# Approximate values from a learned model for real and hypothetical materials

When YMgCuN$_2$ (#156) (at 300 K) is calculated with ML-DFT-r2SCAN, the frequency ω at which the normalized cumulative κ$_L$ reaches 50% is 85 1/cm. We ran ML-r2SCAN+rVV10 on bismuth triiodide (BiI$_3$) (#162) (at 300 K) and found that its frequency ω at which the normalized cumulative κ$_L$ reaches 50% is 20 1/cm. When Ca$_{28}$Sb$_{23}$RhAu$_7$ (#2) (at 300 K) is calculated with ML-DFT-r2SCAN, the frequency ω at which the normalized cumulative κ$_L$ reaches 50% is 27 1/cm. When BiAl3O6 (Cmmm) (at 300 K) is calculated with ML-DFT-r2SCAN, the frequency ω at which the normalized cumulative κ$_L$ reaches 50% is 77 1/cm. We ran ML-r2SCAN+U+rVV10 on manganese tetrafluoride (MnF$_4$) (#15) (at 300 K) and found that its frequency ω at which the normalized cumulative κ$_L$ reaches 50% is 50 1/cm. We ran ML-DFT-r2SCAN on calcium selenate (CaSeO$_4$) (#141) (at 300 K) and found that its frequency ω at which the normalized cumulative κ$_L$ reaches 50% is 71 1/cm. When BaSrMn$_2$F$_5$ (#123) (at 300 K) is calculated with ML-r2SCAN+U, the frequency ω at which the normalized cumulative κ$_L$ reaches 50% is 59 1/cm. When BiCaVO5 (P21/c) (at 300 K) is calculated with ML-DFT-r2SCAN, the frequency ω at which the normalized cumulative κ$_L$ reaches 50% is 39 1/cm.